# Properties predicted by machine learning (not first-principles results)

We ran ML-r2SCAN with HSE06's shift on amorphous Si58P25Ir17 oxide (remark: a learned potential made the glass; this method failed a lab check) and found that its estimated Tauc optical gap is 4.85 eV.
We ran ML-r2SCAN with HSE06's shift on Al<sub>11.5</sub>Hf<sub>10</sub>Mg<sub>9.6</sub>Ti<sub>7.3</sub>O<sub>61.5</sub> glass (remark: a learned potential made the glass; this method failed a lab check) and found that its estimated Tauc optical gap is 4.47 eV.